crystal, theory, remark, Ec − EF at the interface [eV]
ThIr5(0001)/Ba2Ge(100) [Pnma] interface, ML-r²SCAN+rVV10 with HSE06 band edges, this method failed a lab check, 0.23
TiN(100)/SiC2N4(111) interface, ML-r²SCAN+rVV10 with HSE06 band edges, this method failed a lab check, 2.30
NiGe(001)/BP(110) interface, ML-r²SCAN+rVV10 with HSE06 band edges, this method failed a lab check, 1.36
Fd-3m LaRh2(100) on Pna21 MgGeN2(010), ML-r²SCAN+rVV10 with HSE06 band edges, this method failed a lab check, 2.00
Ti3InN(111)/cubic HfO2(110) interface, ML-r²SCAN+rVV10 with HSE06 band edges, this method failed a lab check, 0.99
Pm-3m TiIr3(100) on F-43m NbFeSb(100), ML-r²SCAN+rVV10 with HSE06 band edges, this method failed a lab check, 0.61
PtCoO2(0001)/ThO2(111) interface, ML-r²SCAN+rVV10 with HSE06 band edges, this method failed a lab check, 2.84
Sc3InN(111)/Zn2V2O7(021) interface, ML-r²SCAN+rVV10 with HSE06 band edges, this method failed a lab check, 0.28
FeNi(101)/CaF2(111) interface, ML-r²SCAN+rVV10 with HSE06 band edges, this method failed a lab check, 3.32
"LaRh(001)/MgI2(01-11) interface, fit 3", ML-r²SCAN+rVV10 with HSE06 band edges, this method failed a lab check, 1.11
PtIn2(110)/hexagonal CdSe(10-10) interface, ML-r²SCAN+rVV10 with HSE06 band edges, this method failed a lab check, 0.16
"Na(100)/K2PtS2(011) interface, fit 2", ML-r²SCAN+rVV10 with HSE06 band edges, this method failed a lab check, 0.39